| Compound | Space group | Functional | E_coh [eV per atom] |
|---|---|---|---|
| Na3Sb | Fm-3m | ML-r²SCAN+rVV10 | 2.06 |
| GaRe12 | I4/mmm | ML-DFT-r2SCAN | 7.21 |
| ZrCoRuIn | F-43m | ML-DFT-r2SCAN | 5.13 |
| RbCr3Te3 | P6_3/m | ML-DFT-r2SCAN | 3.18 |
| ScOsBi4 | Cmcm | ML-r²SCAN+rVV10 | 3.89 |
| Y2RhCuGa2 | P-4m2 | ML-r²SCAN+rVV10 | 4.83 |
| YU2 | Cmmm | ML-DFT-r2SCAN | 5.01 |
| CaLuF6 | R-3m | ML-DFT-r2SCAN | 5.06 |
| Sc5Ni4Rh | P3m1 | ML-DFT-r2SCAN | 4.98 |
| CaZnSi2As4 | Pc | ML-DFT-r2SCAN | 3.44 |
| Hf2Co3Au4 | C2/m | ML-DFT-r2SCAN | 4.83 |
| B20H24Br2N8O6S2 | P-1 | ML-r²SCAN+rVV10 | 4.74 |
| Cd6In2NI | Fm-3m | ML-DFT-r2SCAN | 1.75 |
| Tl2UGeS4 | P2/m | ML-r²SCAN+rVV10 | 4.30 |
| CsKIn2Sb8 | Pmn21 | ML-r²SCAN+rVV10 | 2.71 |
| TcAsSe | Pmn2_1 | ML-r²SCAN+rVV10 | 4.57 |
| La8PtAu2 | C2/m | ML-DFT-r2SCAN | 4.58 |
| La2CuAu3Ga4 | P-4m2 | ML-DFT-r2SCAN | 4.05 |
| CuZr4Te8 | F-43m | ML-r²SCAN+rVV10 | 4.63 |
| Sc6Ge5P2Ru2Se19 | P-3 | ML-r²SCAN+rVV10 | 4.45 |
| MgCoP | Pnma | ML-r²SCAN+rVV10 | 4.06 |
| Ag2BrCl5 | P21/m | ML-r²SCAN+rVV10 | 2.26 |
| Sr6MgZr(BO3)6 | R-3 | ML-r²SCAN+rVV10 | 6.56 |
| TiIr5Ga6 | P4/n | ML-DFT-r2SCAN | 5.27 |